Values estimated by a neural network

* I4/mmm TiAl3(112) on Pm-3m Fe4N(100): ML-r2SCAN+rVV10 contact potential 0.01 eV
* hexagonal Re(0001) with an orthorhombic YGe(001) overlayer: ML-r2SCAN+rVV10 contact potential -1.70 eV
* tetragonal Mn3Ga(001) with an α-Pt2Si(101) overlayer: ML-r2SCAN+rVV10 contact potential 0.81 eV
* hexagonal TiB2(10-12) with a hcp Os(10-10) overlayer, lattice match 4: ML-r2SCAN+rVV10 contact potential 1.38 eV
* B2 VTc(110) with a WC-type MoP(0001) overlayer: ML-r2SCAN+rVV10 contact potential -0.47 eV
* hexagonal Ti2InN(0001) with a cubic ZrMo2(111) overlayer: ML-r2SCAN+rVV10 contact potential -0.08 eV
* bcc Nb(110) with an orthorhombic CoGe2(201) overlayer: ML-r2SCAN+rVV10 contact potential 0.06 eV
* cubic YP(100) with a cubic CoSi2(111) overlayer: ML-r2SCAN+rVV10 contact potential 1.17 eV
* pyrite-type CuS2(100) with a fcc Pd(110) overlayer: ML-r2SCAN+rVV10 contact potential -0.40 eV
* fcc Au(111) with a C15 YNi2(100) overlayer, lattice match 2: ML-r2SCAN+rVV10 contact potential -1.58 eV
* Im-3m Li(110) on I4/mmm TiGa3(101): ML-r2SCAN+rVV10 contact potential -1.24 eV
* tetragonal NbP(001) with a cubic BaMoO3(110) overlayer: ML-r2SCAN+rVV10 contact potential -0.69 eV
* tetragonal CoSn2(100) with a fcc Pt(111) overlayer: ML-r2SCAN+rVV10 contact potential 1.42 eV
* hexagonal Hf5Si3(10-10) with a CsCl-type YbPd(110) overlayer: ML-r2SCAN+rVV10 contact potential -0.58 eV
* tetragonal MnPd(110) with a body-centered tetragonal In(101) overlayer: ML-r2SCAN+rVV10 contact potential -0.32 eV
* tetragonal MoSi2(110) with a rhombohedral Ti5Al2C3(0001) overlayer: ML-r2SCAN+rVV10 contact potential 0.63 eV
* orthorhombic AuSn4(001) with a monoclinic Co2Al9(101) overlayer: ML-r2SCAN+rVV10 contact potential -0.09 eV
* fcc Au(100) with a fcc Al(111) overlayer, lattice match 2: ML-r2SCAN+rVV10 contact potential -1.02 eV
* orthorhombic W2C(101) with a fcc Pt(100) overlayer: ML-r2SCAN+rVV10 contact potential 1.48 eV
* fcc Cu(100) with a hexagonal Nb3Se4(10-10) overlayer, lattice match 2: ML-r2SCAN+rVV10 contact potential -0.95 eV
* I4/mmm TaNi2(001) on Pm-3m HoTl(111): ML-r2SCAN+rVV10 contact potential 1.80 eV
* hexagonal TaB2(10-12) with a tetragonal TiGa3(001) overlayer: ML-r2SCAN+rVV10 contact potential 0.18 eV
* CrB-type TaB(111) with an orthorhombic Ni2Ge(001) overlayer, lattice match 3: ML-r2SCAN+rVV10 contact potential 0.37 eV
* cubic SrTl(110) with an α-Pa(110) overlayer: ML-r2SCAN+rVV10 contact potential 0.40 eV
* cubic ZrRu(110) with a hexagonal Ti2GaC(0001) overlayer, lattice match 4: ML-r2SCAN+rVV10 contact potential 0.50 eV
* WC-type MoP(0001) with a hcp Tl(0001) overlayer: ML-r2SCAN+rVV10 contact potential -0.61 eV
* Pm-3n Mo3Ge(100) on I4/mmm Pa(101): ML-r2SCAN+rVV10 contact potential 0.46 eV
* Pm-3n Nb3Au(100) on Ccce AuSn4(010): ML-r2SCAN+rVV10 contact potential -0.20 eV
* kagome CoSn(10-10) with a body-centered tetragonal In(110) overlayer: ML-r2SCAN+rVV10 contact potential -0.26 eV
* P42/mnm RuO2(100) on P63/mmc Re(0001): ML-r2SCAN+rVV10 contact potential 0.78 eV
* cubic LaS(100) with an orthorhombic HfTe5(021) overlayer: ML-r2SCAN+rVV10 contact potential 2.56 eV
* monoclinic Co2Al9(001) with an AlB2-type YSi2(10-11) overlayer: ML-r2SCAN+rVV10 contact potential -0.18 eV